Surrogate-model predictions for possibly hypothetical materials:

ML-r²SCAN gives Ca6SiO8 (Fm-3m) a vibrational free energy at 600 K of -39 meV/atom.

ML-r²SCAN+rVV10 predicts that Zn2Ca2Sb2O (No. 194) has a vibrational free energy at 600 K of -163 meV/atom.

ML-r²SCAN+U predicts that SrCu3(PO4)3 (Imma) has a vibrational free energy at 600 K of -16 meV/atom.

ML-r²SCAN+rVV10 predicts that SnK2Cl6 (No. 225) has a vibrational free energy at 600 K of -200 meV/atom.

ML-r²SCAN gives SbGaF6 (P-1) a vibrational free energy at 600 K of -102 meV/atom.

ML-r²SCAN predicts that Gd2LaLi2KS6 (No. 38) has a vibrational free energy at 600 K of -135 meV/atom.

ML-r²SCAN gives MnAcHfS3 (Cm) a vibrational free energy at 600 K of -153 meV/atom.

ML-r²SCAN predicts that ZnIr5Sc2B2 (No. 127) has a vibrational free energy at 600 K of -119 meV/atom.

ML-r²SCAN+rVV10 predicts that SnTe2 (No. 166) has a vibrational free energy at 600 K of -246 meV/atom.

ML-r²SCAN+rVV10 predicts that BaAl2Te2S2 (Cccm) has a vibrational free energy at 600 K of -163 meV/atom.

ML-r²SCAN predicts that GaGe2Si4As (No. 25) has a vibrational free energy at 600 K of -93 meV/atom.

ML-r²SCAN gives CaLaAlO4 (P212121) a vibrational free energy at 600 K of -51 meV/atom.